I-42d AgAlTe2(110) on Pnma Ca3SiO(100) / ML-r2SCAN+rVV10 with HSE06 band edges / E<sub>c</sub>(AgAlTe<sub>2</sub>) - E<sub>c</sub>(Ca<sub>3</sub>SiO) 0.14 eV
Y<sub>3</sub>Zn<sub>8</sub>In (No. 160) / ML-r²SCAN / electronic DOS at the Fermi energy 0.477 per eV per atom
PbFeV<sub>5</sub>O<sub>11</sub> (No. 36) / ML-r2SCAN+U / Debye characteristic temperature from the first moment of the phonon spectrum 694 K
AgAu6Zn6 (P6/mmm) / ML-r²SCAN / ε″ (interband, 0.75 eV) 65
ordered Cs<sub>1.5</sub>Rb<sub>0.5</sub>CdSi (No. 6) / ML-r2SCAN shifted to the HSE06 gap / predicted onset–gap separation (E<sub>onset</sub> − E<sub>gap</sub>) 0.288 eV
Sr12Si3GeBi6S2 (C2/m) / ML-HSE / predicted SOC-corrected minimum direct gap 0.71 eV
LaU3Sn2 (Cm) / ML-r²SCAN / reflectance at 450 nm 52.1 %
BaCo<sub>2</sub>O<sub>6</sub> (No. 12) / ML-r2SCAN+U / phonon contribution to the Helmholtz free energy (T = 600 K) -37 meV atom⁻¹
BeMgSn<sub>2</sub>As<sub>4</sub> (No. 82) / ML-r²SCAN / Debye characteristic temperature from the first moment of the phonon spectrum 389 K
LaSnF<sub>7</sub> (No. 14), at 300 K / ML-r²SCAN / κ<sub>lat</sub> (c axis) 1.55 W/(m·K)
Ba<sub>6</sub>Ga<sub>5</sub>Ag (No. 65) / ML-r²SCAN / sound velocity v<sub>T</sub> (shear mode) 1.73 km s⁻¹
MgFe2Rh3O8 (Cm) / ML-r2SCAN+U / valence-band separation E<sub>v1</sub> − E<sub>v2</sub> within the VBM spin channel 0.105 eV
AgBGeO4 (I-4) / ML-r²SCAN / largest squared electromechanical coupling factor for thickness-shear vibration 2.1 %
La<sub>2</sub>Cu<sub>3</sub>Bi (No. 81) / ML-r²SCAN / predicted band gap in the presence of spin-orbit coupling 0.00 eV
AgLiNi<sub>2</sub>F<sub>6</sub> (No. 146) / ML-r2SCAN+U / basal-plane hole effective mass 19.2 m_0
Cu<sub>3</sub>(VF<sub>6</sub>)F<sub>6</sub> (No. 229) / ML-r²SCAN / electronic DOS at the Fermi energy 0.287 per eV per atom